Task: estimate the ML-r2SCAN+rVV10 result for Mo(110) on a scheelite-structured SrMoO4(112) substrate (remark: this method failed a lab check).
Answer: W_sep 1.34 J m⁻²

Task: estimate the ML-r2SCAN+rVV10 result for Sc(0001) on a Sr-ended orthorhombic perovskite-structured SrZrO3(101) substrate (remark: this method failed a lab check).
Answer: W_sep 1.51 J m⁻²

Task: estimate the ML-r2SCAN+rVV10 result for Ni(111) on a matlockite-structured LaOBr(001) substrate (remark: this method failed a lab check).
Answer: W_sep 0.53 J m⁻²

Q: What does ML-r2SCAN+rVV10 give for Al(001) on a cubic perovskite-structured KMgF3(110) substrate (remark: this method failed a lab check)?
A: The W_sep is 0.52 J m⁻².

Task: estimate the ML-r2SCAN+rVV10 result for Ir(001) on a monoclinic tungsten trioxide-structured WO3(−101) substrate (remark: this method failed a lab check).
Answer: W_sep 0.78 J m⁻²

Q: What does ML-r2SCAN+rVV10 give for La(111) on a scheelite-structured SrMoO4(001) substrate (remark: this method failed a lab check)?
A: The W_sep is 1.59 J m⁻².

Q: What does ML-r2SCAN+rVV10 give for Ir(001) on Ti-ended Ti2AlC(0001) (211 MAX structure) (remark: this method failed a lab check)?
A: The W_sep is 6.59 J m⁻².

Q: What does ML-r2SCAN+rVV10 give for Nb(110) on a δ-MoN-structured MoN(10−10) substrate (remark: this method failed a lab check)?
A: The W_sep is 4.18 J m⁻².